Output of a DFT surrogate (not calculations):

At the ML-r2SCAN+rVV10 level, Zn4NiS5 [C2] shows an energy of formation of -0.81 eV/atom.
At the ML-r2SCAN+rVV10 level, amorphous 43La2O3-34.4SiO2-13.3Al2O3-9.4ZrO2 (mol%) (remark: a learned potential made the glass) shows a Young's modulus of 85 GPa.
At the ML-hybrid DFT (HSE06) level, GaS2 [P-1] shows an electronic permittivity of 5.07.
At the ML-DFT (r2SCAN) level, W4MnSi2 [C2/m] shows a phonon-limited resistivity at 300 K of 62 μΩ cm.
At the ML-DFT (r2SCAN) level, the Cd–Zn antisite pair in ordered Cd0.5Zn0.5S [Pmc21] (charge: 0) shows an energy to exchange two nearby atoms of -0.04 eV.
At the ML-r2SCAN+rVV10 level, a-Y0.52Zr0.39Si0.09O0.944N0.531 (remark: a learned potential made the glass) shows a Young's modulus of 122 GPa.
At the ML-DFT (r2SCAN) level, the Au–Ti antisite pair in YTiAu6 [Pmm2] (charge: 0) shows an energy to exchange two nearby atoms of 1.03 eV.
At the ML-r2SCAN+rVV10 level, the neutral selenium vacancy (V_Se) in SnAs2Se4 [R-3m] (Se-rich) shows a defect formation energy of 1.34 eV.
At the ML-DFT (r2SCAN) level, Ba4PtTi3O12 [P3m1] shows a hole mass of 4.4 m_e.
According to ML-r2SCAN+rVV10, amorphous Si94Mg6 oxide (remark: a learned potential made the glass) has a Young's modulus of 70 GPa.
According to ML-DFT (r2SCAN), amorphous 43.3GeO2-38.1TeO2-15.5TiO2-3.1Nb2O5 (mol%) (remark: a learned potential made the glass) has a static dielectric constant of 14.1.
At the ML-r2SCAN+rVV10 level, RbAgIn2I4 [I222] shows a hole mass of 0.77 m_e.
At the ML-r2SCAN+rVV10 level, cubic GaAs(110) with an orthorhombic CrSBr(001) overlayer (remark: this method failed a lab check) shows a work of separation of 0.18 J/m².
According to ML-DFT (r2SCAN), a (0001)-oriented surface of LiNb2Te4 [P3m1] has a surface energy of 0.13 J/m2.
At the ML-r2SCAN+rVV10 level, monoclinic Bi2In4S9(100) with a hexagonal LaCu2(0001) overlayer (remark: this method failed a lab check) shows a work of separation of 2.04 J/m².
At the ML-r2SCAN+rVV10 with HSE06 band edges level, orthorhombic SrGa2Te4(010) on CO2(101) (P42/mnm) shows a valence offset (film less substrate) of 5.58 eV.